ML-r2SCAN with HSE06 band edges gives β-Ga2O3(-201) with a Zr5Pb3 overlayer (remark: this method failed a lab check) an n-type SBH of -0.31 eV.

ML-HSE06+D3 gives triclinic VPtAsS6 [P-1] an E_form of -0.49 eV atom⁻¹.